- Tl2CdSnSe4 (I-42m), Sn vacancy, in the growth that favours it most: ML-r²SCAN+rVV10 with HSE06 band edges (remark: further charges may be stable) ΔHf (EF = E_VBM + Eg/2) 1.5 eV
- Zn2Hg2TeSeS2 (P21), (001)-oriented surface: ML-r²SCAN+rVV10 valence band maximum below the vacuum level 5.7 eV
- Fm-3m LiCl(100) on P42/nmc HfO2(100): ML-r²SCAN+rVV10 with HSE06 band edges VBO (film relative to the substrate) -0.2 eV
- cubic GaN(110)/orthorhombic AgCuS(010) junction: ML-r²SCAN+rVV10 with HSE06 band edges VBO (film relative to the substrate) -1.5 eV
- TlBa3Cu4Al8Se16 (I-4), (100)-oriented surface: ML-r²SCAN surface energy σ 0.4 J/m^2
- amorphous Hf0.5Mg0.5O1.09N0.27 on 4H-SiC: ML-r²SCAN with hybrid band edges (remark: a learned potential made the glass; this method failed a lab check) conduction-band offset ΔEc (insulator relative to the semiconductor) 0.3 eV
- Mo6AlGe (Pm-3), (201)-oriented surface: ML-r²SCAN E_vac − EF 4.4 eV
- non-crystalline Al0.13Se0.87: ML-r²SCAN+rVV10 (remark: a learned potential made the glass) volumetric mass density 4.1 g/cm^3